Approximate values from a learned model for known or invented materials (not simulated directly)

ML-DFT (r2SCAN) predicts that amorphous SiO2/HfO2 with an oxide layer of 75% P and 25% Be (remark: a learned potential made the glass; this method failed a lab check; the HfO2 is largely crystalline) has a V_t shift of -0.31 V.